Rough figures, taken from calculations and perturbed at random

According to approximate HSE06, Ca on Ga's site next to Li on Ga's site in beta-Ga2O3 [C2/m] (remark: the host may rearrange around Ca_Ga–Li_Ga(+1)) has a pairing energy for (Ca_Ga–Li_Ga)^{+} formed from Ca_Ga^{0} + Li_Ga^{+} (isolated defects minus complex) of 1.65 eV.
At the approximate HSE06 level, a magnesium–fluorine defect pair (Mg_Al–F_O) in rhombohedral AlLaO3 [R-3c] shows a pairing energy for Fermi energy at the valence band edge (isolated defects minus complex) of 0.07 eV.
At the approximate HSE06 level, an oxygen–tungsten defect pair (O_i–W_Hf) in monoclinic HfO2 [P21/c] (remark: the host may rearrange around W_Hf–O_i(-4)) shows a pairing energy for (W_Hf–O_i)^{4-} formed from W_Hf^{-} + O_i^{2-} + e⁻ (isolated defects minus complex) of 0.4 eV.
According to approximate HSE06, Cu on Zn's site next to F on O's site in wurtzite ZnO [P63mc] has a pairing energy for (Cu_Zn–F_O)^{+} formed from Cu_Zn^{0} + F_O^{+} (isolated defects minus complex) of 0.74 eV.